* IrAsSe (P2_1/c, #14), (100) slab: ML-r2SCAN+rVV10 ionization potential 5.5 eV
* In0.3125Ga0.6875As0.1875P0.8125/Al0.75Ga0.25As0.8125P0.1875 heterojunction, coherently strained to (001)-oriented In0.375Al0.625As: ML-HSE06 + spin-orbit coupling (remark: this method failed a lab check) hole barrier from the first layer into the second 0.2 eV
* LaScPd2P2 (P-3m1, #164): ML-r²SCAN predicted band gap 0.0 eV
* Fm-3m CaS(100) on R-3m RbYS2(10-14): ML-r2SCAN+rVV10 with HSE06 band edges valence offset (film less substrate) 0.0 eV
* SrAu10Ga2 (P4/nmm, #129): ML-r²SCAN formation energy -0.3 eV per atom
* AcCdGa (P63mc), (10-12) surface: ML-r2SCAN+rVV10 surface energy 1.1 J/m²
* PbTi7Si16O48 (P2, #3): ML-HSE predicted band gap 4.4 eV
* Ti2MnNiGe2 (P1, #1), neutral vacant manganese site (Va_Mn), Mn-rich growth conditions: ML-r²SCAN formation energy 1.2 eV
* Zn0.6875Mg0.3125S0.625Te0.375/InGaP (In fraction 0.625) heterojunction, coherently strained to (001)-oriented GaAs: ML-HSE06 + spin-orbit coupling (remark: this method failed a lab check) hole barrier from the first layer into the second -0.1 eV
* cubic SiC2N4(100) on top of tetragonal CaMoO4(001), lattice match 2: ML-r2SCAN+rVV10 with HSE06 band edges valence offset (film less substrate) 1.4 eV
* MgHf2N3 (P-3m1, #164), neutral vacant nitrogen site (Va_N), N-rich growth conditions: ML-r²SCAN formation energy 4.1 eV
* Mn3Bi2S6 (Cmc2_1, #36): ML-HSE predicted band gap 1.9 eV
* YCu8In3 (R3m, #160), (11-20) slab: ML-r²SCAN work function 4.2 eV
* MoSi2N4 monolayer in contact with Cd(0001): ML-r2SCAN+rVV10 with HSE06 band edges (remark: this method failed a lab check) electron barrier 0.1 eV
* CaCu2S2 (P-3m1, #164), substitutional lanthanum impurity at the calcium site (La_Ca), at the chemical potential limit most favorable to the defect: ML-r2SCAN with HSE06 band edges (remark: further charges may be stable) formation energy with Fermi level in mid gap 1.0 eV
* C3H7CdNO6 (Pna2_1, #33): ML-HSE predicted band gap 6.3 eV